Surrogate-model predictions

At the ML-HSE06 level, Pd on C's site next to S on C's site in 4H-SiC (space group P63mc) (remark: shallow levels aren't counted) shows a (+/2+) thermodynamic transition level above the valence band edge of 1.19 eV.